Properties predicted by machine learning for possibly hypothetical materials:

[ML-r²SCAN + spin-orbit coupling] K2LiScBr6 in Fm-3m: r2SCAN band gap with spin-orbit coupling = 3.32 eV
[ML-DFT-r2SCAN] Cs5BaCd6Mn6Bi12 in Pmmm: Fermi-level density of states = 0.158 per eV per atom
[ML-r²SCAN shifted to the HSE06 gap] Na2Ba2(O2)3 in C2/m: photovoltaic efficiency limit of a 0.5 μm film from direct optical transitions = 0.0 %
[ML-DFT-r2SCAN] Ga9CoSi2Bi2As in P3m1: imaginary part of the dielectric constant due to interband transitions at 0.75 eV = 32.5
[ML-r²SCAN+rVV10] CuTi2SbO6 in C2/c, at 300 K: frequency at 90% cumulative lattice thermal conductivity = 276 cm-1
[ML-DFT-r2SCAN] Cs3Bi8Se6 in C2/m: imaginary part of the dielectric constant due to interband transitions at 0.5 eV = 7.9
[ML-DFT-r2SCAN] Ta5MoMn4 in P4/mmm: spectral width of the hyperbolic regime = 0.000 eV
[ML-r²SCAN+rVV10] Ag2PtBr6 in R-3: electron eff. mass (ab plane) = 1.70 m_e
[ML-DFT-r2SCAN] Mg14Mn7AlPd in Fm-3m: imaginary part of the dielectric constant due to interband transitions at 2 eV = 19.2
[ML-r²SCAN+rVV10] film of Re (0001) on YOF (0001) (rhombohedral oxyfluoride structure): interfacial spacing d = 2.38 Å
[ML-DFT-r2SCAN] MgPtO3 in R3c: largest thickness-shear coupling k² = 1.2 %
[ML-DFT-r2SCAN] La2Sr2O7 in Fd-3m, neutral La vacancy, La-rich: formation energy before relaxation = 14.9 eV